Surrogate-model predictions

crystal, theory, remark, result
SrRuO3 (010) (Pnma) with a CoAl (110) (Pm-3m) overlayer, ML-estimated r2SCAN+rVV10, -, work of interfacial separation 2.98 J/m²
Pm-3m HoMg(100) on I4/mcm Mo2B(101), ML-estimated r2SCAN+rVV10, -, work of interfacial separation 3.57 J/m²
Cmcm SrSn(010) on Pbcn W2C(010), ML-estimated r2SCAN+rVV10, -, work of interfacial separation 2.26 J/m²
CaZn2P2 (0001) (P-3m1) with a VN (100) (Fm-3m) overlayer, ML-estimated r2SCAN+rVV10, this method failed a lab check: work of separation, work of interfacial separation 0.93 J/m²
Bi2GeTe4 (0001) (R-3m) with a Ba4As2O (001) (I4/mmm) overlayer, ML-estimated r2SCAN+rVV10, -, work of interfacial separation 0.53 J/m²
TiSi (210) (Pnma) with a Mo (110) (Im-3m) overlayer, ML-estimated r2SCAN+rVV10, -, work of interfacial separation 4.06 J/m²
Ag2O (110) (Pn-3m) with an IrSb3 (110) (Im-3) overlayer, ML-estimated r2SCAN+rVV10, -, work of interfacial separation 1.71 J/m²
Nb3Si2 (111) (P4/mbm) with an Al (111) (Fm-3m) overlayer, ML-estimated r2SCAN+rVV10, -, work of interfacial separation 3.36 J/m²
K (110)/Al-terminated AlB2 (0001) (aluminium diboride structure), ML-estimated r2SCAN+rVV10, "this method has passed no lab check, and failed one on pairs that react", work of separation (WoS) 0.81 J/m²
FePd (001) (P4/mmm) with an Ir3Ge7 (100) (Im-3m) overlayer, ML-estimated r2SCAN+rVV10, -, work of interfacial separation 3.55 J/m²
MgS (100) (Fm-3m) with a TiRu (111) (Pm-3m) overlayer, ML-estimated r2SCAN+rVV10, this method failed a lab check: work of separation, work of interfacial separation 1.91 J/m²
Ca2GeO4 (010) (Pnma) with a V2GaC (0001) (P63/mmc) overlayer, ML-estimated r2SCAN+rVV10, this method failed a lab check: work of separation, work of interfacial separation 1.49 J/m²
I4/m Zr5Te4(110) on Pm-3m ErMg(100), ML-estimated r2SCAN+rVV10, -, work of interfacial separation 1.7 J/m²
P63/mmc Nb2AlC(0001) on P63/mmc Nb2GaC(0001), ML-estimated r2SCAN+rVV10, -, work of interfacial separation 5.78 J/m²
LiPb (10-11) (R-3m) with a W2C (010) (Pbcn) overlayer, ML-estimated r2SCAN+rVV10, -, work of interfacial separation 2.6 J/m²
CaMg2Bi2 (0001) (P-3m1) with a TiRu (100) (Pm-3m) overlayer, ML-estimated r2SCAN+rVV10, this method failed a lab check: work of separation, work of interfacial separation 2.37 J/m²
W (110)/KCl (110) (rock salt structure), ML-estimated r2SCAN+rVV10, this method failed a lab check: a work of adhesion's change between two substrates, work of separation (WoS) 0.58 J/m²
Co2FeAl (110) (Fm-3m) with a BaAg5 (0001) (P6/mmm) overlayer, ML-estimated r2SCAN+rVV10, -, work of interfacial separation 2.46 J/m²
P42/mnm TaO2(100) on I-42d CuGaSe2(103), ML-estimated r2SCAN+rVV10, this method failed a lab check: work of separation, work of interfacial separation 0.82 J/m²
OsSb2 (010) (Pnnm) with a ZrRu (110) (Pm-3m) overlayer, ML-estimated r2SCAN+rVV10, this method failed a lab check: work of separation, work of interfacial separation 2.55 J/m²
Ti5Si3 (10-10) (P63/mcm) with a Mo3B2 (110) (P4/mbm) overlayer, ML-estimated r2SCAN+rVV10, -, work of interfacial separation 5.6 J/m²
Im-3m Ta(110) on Fm-3m Yb(100), ML-estimated r2SCAN+rVV10, -, work of interfacial separation 2.35 J/m²
TiSe2 (0001) (P-3m1) with a MgCu2 (111) (Fd-3m) overlayer, ML-estimated r2SCAN+rVV10, -, work of interfacial separation 1.24 J/m²
Sc (0001)/Al-terminated AlB2 (0001) (aluminium diboride structure), ML-estimated r2SCAN+rVV10, "this method has passed no lab check, and failed one on pairs that react", work of separation (WoS) 3.15 J/m²